Surrogate-model predictions

Si-I, palladium at a silicon site next to palladium in place of one silicon atom
functional: estimated HSE06
remark: shallow levels aren't counted
-1/-2 thermodynamic level below the CBM: 0.08 eV

monoclinic HfO2 (space group P21/c), substitutional Li on the Hf sublattice next to N substituting for O
functional: ML-predicted HSE06
remark: shallow levels aren't counted
depth of the 0/-1 level below the CBM: 3.09 eV

cubic diamond (C), nearest-neighbor pair of a Cl atom at an interstitial site and substitutional P on the C sublattice
functional: ML-estimated HSE06
remark: shallow levels aren't counted
E_C − ε(0/-1): 0.44 eV

4H-SiC, nearest-neighbor pair of a Be interstitial and F replacing a C atom
functional: ML-HSE06
remark: shallow levels aren't counted
transition level below conduction band (0/-1): 0.31 eV